Compound; Symmetry; Theory; Remark; Result
Pr3Mg8; C2/m; ML-r²SCAN; 4f levels left out; predicted band gap 0.0 eV
Pt3Cu10Ti2Ta3; #6; ML-r²SCAN, quasi-harmonic to first order; -; mean linear thermal expansion at 300 K by r2SCAN 10 10⁻⁶/K
non-crystalline germanium-silicon-antimony (37 at.% Ge, 11 at.% Si and 52 at.% Sb); -; ML-r²SCAN+rVV10; a learned potential made the glass; formation energy 0.2 eV/atom
Ho2BaO4; #62; ML-r²SCAN; -; static dielectric constant 18